Estimated by a model fitted to DFT

[estimated r2SCAN+rVV10] BP(110) (F-43m) deposited on Na2S(110) (Fm-3m): work of separation = 0.71 J/m²